{"formula": "h-YInO₃", "xc": "ML-r²SCAN", "ε_elec from r2SCAN": 4.06}